# Neural-network predictions for real and hypothetical materials (not simulated directly)

We ran ML-HSE06 with spin–orbit coupling on the junction between AlGaAs (Al content 25%) and MgS, pseudomorphic on In0.5Al0.5As(001) (remark: this method failed a lab check) and found that its valence band offset E_v(Al0.25Ga0.75As) − E_v(MgS) is 2.34 eV.

When the junction between SiGe (Ge content 21.875%) and SiGe (Ge content 81.25%), pseudomorphic on Si(110) is calculated with ML-HSE06 with spin–orbit coupling (remark: this method failed a lab check), the valence band offset E_v(Si0.78125Ge0.21875) − E_v(Si0.1875Ge0.8125) is -0.63 eV.

When the junction between AlAsP (P content 62.5%) and GaAsP (P content 87.5%), pseudomorphic on GaP(001) is calculated with ML-HSE06 with spin–orbit coupling (remark: this method failed a lab check), the valence band offset E_v(AlAs0.375P0.625) − E_v(GaAs0.125P0.875) is -0.38 eV.

When AlP0.9375Sb0.0625/GaAs0.125P0.875 on GaAs(001) is calculated with ML-HSE06 with spin–orbit coupling (remark: this method failed a lab check), the valence band offset E_v(AlP0.9375Sb0.0625) − E_v(GaAs0.125P0.875) is -0.42 eV.

We ran ML-HSE06 with spin–orbit coupling on the junction between Zn0.5Mg0.5S0.375Se0.625 and In0.125Al0.1875Ga0.6875As, pseudomorphic on GaAs(001) (remark: this method failed a lab check) and found that its valence band offset E_v(Zn0.5Mg0.5S0.375Se0.625) − E_v(In0.125Al0.1875Ga0.6875As) is -1.53 eV.

We ran ML-HSE06 with spin–orbit coupling on the junction between InGaAs (In content 56.25%) and GaAsP (P content 75%), pseudomorphic on GaAs(001) (remark: this method failed a lab check) and found that its valence band offset E_v(In0.5625Ga0.4375As) − E_v(GaAs0.25P0.75) is 0.41 eV.

We ran ML-HSE06 with spin–orbit coupling on Si0.125Ge0.875/Al0.125Ga0.875As on GaAs(110) (remark: this method failed a lab check) and found that its valence band offset E_v(Si0.125Ge0.875) − E_v(Al0.125Ga0.875As) is 0.60 eV.

We ran ML-HSE06 with spin–orbit coupling on the junction between GaAs and AlGaP (Al content 25%), pseudomorphic on GaAs(001) (remark: this method failed a lab check) and found that its valence band offset E_v(GaAs) − E_v(Al0.25Ga0.75P) is 0.44 eV.

When the junction between AlAsSb (Sb content 6.25%) and In0.125Al0.875As0.8125P0.1875, pseudomorphic on InP(001) is calculated with ML-HSE06 with spin–orbit coupling (remark: this method failed a lab check), the valence band offset E_v(AlAs0.9375Sb0.0625) − E_v(In0.125Al0.875As0.8125P0.1875) is 0.08 eV.

We ran ML-HSE06 with spin–orbit coupling on the junction between InAlAs (In content 50%) and Al0.8125Ga0.1875As0.5625P0.4375, pseudomorphic on InP(001) (remark: this method failed a lab check) and found that its valence band offset E_v(In0.5Al0.5As) − E_v(Al0.8125Ga0.1875As0.5625P0.4375) is 0.09 eV.

We ran ML-HSE06 with spin–orbit coupling on the junction between InAlAs (In content 81.25%) and AlGaSb (Al content 12.5%), pseudomorphic on GaP0.3125Sb0.6875(001) (remark: this method failed a lab check) and found that its valence band offset E_v(In0.8125Al0.1875As) − E_v(Al0.125Ga0.875Sb) is -0.80 eV.

We ran ML-HSE06 with spin–orbit coupling on the junction between GaAsSb (Sb content 68.75%) and In0.4375Al0.5625As0.875Sb0.125, pseudomorphic on ZnTe(001) (remark: this method failed a lab check) and found that its valence band offset E_v(GaAs0.3125Sb0.6875) − E_v(In0.4375Al0.5625As0.875Sb0.125) is 0.57 eV.

We ran ML-HSE06 with spin–orbit coupling on the junction between Zn0.0625Cd0.9375S0.0625Se0.9375 and AlGaSb (Al content 56.25%), pseudomorphic on GaAs(001) (remark: this method failed a lab check) and found that its valence band offset E_v(Zn0.0625Cd0.9375S0.0625Se0.9375) − E_v(Al0.5625Ga0.4375Sb) is -1.57 eV.

When the junction between GaAsSb (Sb content 68.75%) and Al0.25Ga0.75As0.75Sb0.25, pseudomorphic on GaAs(001) is calculated with ML-HSE06 with spin–orbit coupling (remark: this method failed a lab check), the valence band offset E_v(GaAs0.3125Sb0.6875) − E_v(Al0.25Ga0.75As0.75Sb0.25) is 0.61 eV.

When the junction between GaAsP (P content 12.5%) and Al0.6875Ga0.3125As0.375P0.625, pseudomorphic on GaP(001) is calculated with ML-HSE06 with spin–orbit coupling (remark: this method failed a lab check), the valence band offset E_v(GaAs0.875P0.125) − E_v(Al0.6875Ga0.3125As0.375P0.625) is 0.74 eV.

We ran ML-HSE06 with spin–orbit coupling on the junction between GaSb and Zn0.4375Cd0.3125Mg0.25S0.125Se0.875, pseudomorphic on In0.125Ga0.875Sb(110) (remark: this method failed a lab check) and found that its valence band offset E_v(GaSb) − E_v(Zn0.4375Cd0.3125Mg0.25S0.125Se0.875) is 1.60 eV.

We ran ML-HSE06 with spin–orbit coupling on In0.8125Ga0.1875P/In0.4375Ga0.5625P0.5Sb0.5 on In0.5Al0.5As(001) (remark: this method failed a lab check) and found that its valence band offset E_v(In0.8125Ga0.1875P) − E_v(In0.4375Ga0.5625P0.5Sb0.5) is -0.72 eV.

We ran ML-HSE06 with spin–orbit coupling on the junction between InAsP (P content 18.75%) and HgMgSe (Hg content 62.5%), pseudomorphic on InP0.75Sb0.25(001) (remark: this method failed a lab check) and found that its valence band offset E_v(InAs0.8125P0.1875) − E_v(Hg0.625Mg0.375Se) is 0.52 eV.

When the junction between SiGe (Ge content 21.875%) and Si, pseudomorphic on Si0.5625Ge0.4375(001) is calculated with ML-HSE06 with spin–orbit coupling (remark: this method failed a lab check), the valence band offset E_v(Si0.78125Ge0.21875) − E_v(Si) is 0.11 eV.

We ran ML-HSE06 with spin–orbit coupling on In0.375Ga0.625As0.75P0.25/In0.125Al0.625Ga0.25As0.5Sb0.5 on In0.3125Ga0.6875As(001) (remark: this method failed a lab check) and found that its valence band offset E_v(In0.375Ga0.625As0.75P0.25) − E_v(In0.125Al0.625Ga0.25As0.5Sb0.5) is -0.35 eV.

We ran ML-HSE06 with spin–orbit coupling on the junction between In0.125Al0.6875Ga0.1875As and InGaP (In content 50%), pseudomorphic on In0.3125Al0.6875P(001) (remark: this method failed a lab check) and found that its valence band offset E_v(In0.125Al0.6875Ga0.1875As) − E_v(In0.5Ga0.5P) is 0.17 eV.

When the junction between Ge and AlGaAs (Al content 93.75%), pseudomorphic on GaAs(001) is calculated with ML-HSE06 with spin–orbit coupling (remark: this method failed a lab check), the valence band offset E_v(Ge) − E_v(Al0.9375Ga0.0625As) is 1.19 eV.

When the junction between InSb and Hg0.375Cd0.625Se0.5625Te0.4375, pseudomorphic on In0.375Al0.625Sb(110) is calculated with ML-HSE06 with spin–orbit coupling (remark: this method failed a lab check), the valence band offset E_v(InSb) − E_v(Hg0.375Cd0.625Se0.5625Te0.4375) is 0.94 eV.

When the junction between InAs and Zn0.125Mg0.875S0.125Se0.875, pseudomorphic on In0.625Ga0.375P(001) is calculated with ML-HSE06 with spin–orbit coupling (remark: this method failed a lab check), the valence band offset E_v(InAs) − E_v(Zn0.125Mg0.875S0.125Se0.875) is 1.93 eV.

When GaP0.3125Sb0.6875/Si0.375Ge0.625 on Ge(001) is calculated with ML-HSE06 with spin–orbit coupling (remark: this method failed a lab check), the valence band offset E_v(GaP0.3125Sb0.6875) − E_v(Si0.375Ge0.625) is 0.39 eV.

When the junction between GaAsP (P content 68.75%) and InGaP (In content 43.75%), pseudomorphic on GaAs(001) is calculated with ML-HSE06 with spin–orbit coupling (remark: this method failed a lab check), the valence band offset E_v(GaAs0.3125P0.6875) − E_v(In0.4375Ga0.5625P) is 0.27 eV.

When the junction between InAlP (In content 12.5%) and InGaP (In content 50%), pseudomorphic on Al0.125Ga0.875As(110) is calculated with ML-HSE06 with spin–orbit coupling (remark: this method failed a lab check), the valence band offset E_v(In0.125Al0.875P) − E_v(In0.5Ga0.5P) is -0.39 eV.

We ran ML-HSE06 with spin–orbit coupling on the junction between AlAsP (P content 37.5%) and SiGe (Ge content 37.5%), pseudomorphic on Si0.5Ge0.5(001) (remark: this method failed a lab check) and found that its valence band offset E_v(AlAs0.625P0.375) − E_v(Si0.625Ge0.375) is -0.76 eV.

When the junction between Cd0.125Mg0.875S0.9375Se0.0625 and GaAs, pseudomorphic on GaAs(110) is calculated with ML-HSE06 with spin–orbit coupling (remark: this method failed a lab check), the valence band offset E_v(Cd0.125Mg0.875S0.9375Se0.0625) − E_v(GaAs) is -2.29 eV.

We ran ML-HSE06 with spin–orbit coupling on the junction between Al0.25Ga0.75As0.5625Sb0.4375 and InAlAs (In content 50%), pseudomorphic on InP(001) (remark: this method failed a lab check) and found that its valence band offset E_v(Al0.25Ga0.75As0.5625Sb0.4375) − E_v(In0.5Al0.5As) is 0.54 eV.

When GaAs0.0625Sb0.9375/Al0.4375Ga0.5625As0.0625Sb0.9375 on InAs(001) is calculated with ML-HSE06 with spin–orbit coupling (remark: this method failed a lab check), the valence band offset E_v(GaAs0.0625Sb0.9375) − E_v(Al0.4375Ga0.5625As0.0625Sb0.9375) is 0.20 eV.

When the junction between InAlAs (In content 81.25%) and In0.875Al0.125As0.625P0.375, pseudomorphic on InP(001) is calculated with ML-HSE06 with spin–orbit coupling (remark: this method failed a lab check), the valence band offset E_v(In0.8125Al0.1875As) − E_v(In0.875Al0.125As0.625P0.375) is 0.15 eV.